compound; theory; remark; hole barrier from the first layer into the second [eV]
Al0.125Ga0.875N/In0.125Ga0.875N interface, pseudomorphic on Al0.4375Ga0.5625N(0001); ML-HSE06 with spin–orbit coupling; this method failed a lab check; -0.3
Hg0.125Cd0.6875Mg0.1875Te/CdTe interface, pseudomorphic on MgSe0.1875Te0.8125(110); ML-HSE06 with spin–orbit coupling; this method failed a lab check; 0.0
In0.1875Al0.8125P/In0.3125Al0.375Ga0.3125As on GaAs0.5625P0.4375(001); ML-HSE06 with spin–orbit coupling; this method failed a lab check; -1.0
AlAs0.5625Sb0.4375/In0.4375Al0.5625As interface, pseudomorphic on In0.375Ga0.625As(001); ML-HSE06 with spin–orbit coupling; this method failed a lab check; 0.3
CdS/Si0.9375Ge0.0625 interface, pseudomorphic on Ge(001); ML-HSE06 with spin–orbit coupling; this method failed a lab check; -1.3
AlAs0.5Sb0.5/Al0.25Ga0.75Sb on Ge(001); ML-HSE06 with spin–orbit coupling; this method failed a lab check; -0.9
GaAs0.5P0.5/In0.875Ga0.125P interface, pseudomorphic on InP(001); ML-HSE06 with spin–orbit coupling; this method failed a lab check; 0.5
GaP/AlAs0.75P0.25 interface, pseudomorphic on GaAs(001); ML-HSE06 with spin–orbit coupling; this method failed a lab check; 0.4
In0.125Al0.0625Ga0.8125As/Al0.4375Ga0.5625As interface, pseudomorphic on GaAs(001); ML-HSE06 with spin–orbit coupling; this method failed a lab check; 0.3
In0.0625Al0.6875Ga0.25N/Mg0.125Cd0.1875Zn0.6875O interface, pseudomorphic on In0.14Al0.86N(10−10); ML-HSE06 with spin–orbit coupling; this method failed a lab check; -0.5
GaP0.625Sb0.375/Zn0.0625Cd0.9375S interface, pseudomorphic on Zn0.0625Cd0.9375S(110); ML-HSE06 with spin–orbit coupling; this method failed a lab check; 1.7
Hg0.125Mg0.875S/Al0.25Ga0.75As interface, pseudomorphic on Si(001); ML-HSE06 with spin–orbit coupling; this method failed a lab check; -2.0
Al0.8125Ga0.1875N/In0.1875Ga0.8125N interface, pseudomorphic on Al0.25Ga0.75N(0001); ML-HSE06 with spin–orbit coupling; this method failed a lab check; -0.8
CdS0.875Te0.125/In0.625Al0.375As interface, pseudomorphic on InP(001); ML-HSE06 with spin–orbit coupling; this method failed a lab check; -0.8
In0.4375Ga0.5625As0.9375Sb0.0625/In0.0625Al0.875Ga0.0625As interface, pseudomorphic on In0.9375Ga0.0625P(001); ML-HSE06 with spin–orbit coupling; this method failed a lab check; 0.5
GaAs0.75Sb0.25/In0.875Al0.125P on GaAs(001); ML-HSE06 with spin–orbit coupling; this method failed a lab check; 0.8
GaAs/In0.3125Al0.25Ga0.4375P on Ge(110); ML-HSE06 with spin–orbit coupling; this method failed a lab check; 0.6
In0.875Al0.125As0.75Sb0.25/In0.875Ga0.125As interface, pseudomorphic on InP(001); ML-HSE06 with spin–orbit coupling; this method failed a lab check; 0.3
Ge0.875Sn0.125/GaAs0.5625Sb0.4375 on GaSb(110); ML-HSE06 with spin–orbit coupling; this method failed a lab check; 0.3
In0.9375Ga0.0625As0.25P0.75/Zn0.375Mg0.625Se on InP(001); ML-HSE06 with spin–orbit coupling; this method failed a lab check; 1.1
Al0.25Ga0.75N/Mg0.0625Cd0.125Zn0.8125O interface, pseudomorphic on GaN(0001); ML-HSE06 with spin–orbit coupling; this method failed a lab check; -0.3
Al0.3125Ga0.6875As/In0.6875Al0.3125P interface, pseudomorphic on Al0.9375Ga0.0625As(001); ML-HSE06 with spin–orbit coupling; this method failed a lab check; 0.4
Si0.8125Ge0.1875/Si0.9375Sn0.0625 on Si0.03125Ge0.96875(110); ML-HSE06 with spin–orbit coupling; this method failed a lab check; 0.0
GaAs0.875P0.125/In0.0625Al0.9375As0.6875P0.3125 on GaAs(001); ML-HSE06 with spin–orbit coupling; this method failed a lab check; 0.6